Machine-learning estimates, not calculations

compound; space group; case; theory; result
HfZrO4; Pc; As on Hf's site next to Na on Zr's site, an ordered alloy; ML-estimated HSE06 hybrid DFT; Eb (neutral defects, positive means attraction) 3.72 eV
beta-N4Si3; -; C_N–Sc_Si; ML-estimated HSE06 hybrid DFT; Eb (C_N^{+} + Sc_Si^{0} -> (C_N-Sc_Si)^{+}, positive means attraction) 0.53 eV
monoclinic ZrO2; P21/c; Be on Zr's site next to Ta on Zr's site; ML-estimated HSE06 hybrid DFT; Eb (neutral defects, positive means attraction) 3.49 eV
orthorhombic HfO2 (hafnium oxide); Pca2_1; v_Hf–N_i; ML-predicted HSE06 hybrid DFT; Eb (v_Hf^{0} + N_i^{2+} -> (v_Hf-N_i)^{2+}, positive means attraction) 4.09 eV